| Crystal | Space group | Functional | Imaginary part of the dielectric constant at a wavelength of 633 nm |
|---|---|---|---|
| Au17 Y2 | No. 166 | ML-r2SCAN meta-GGA | 11 |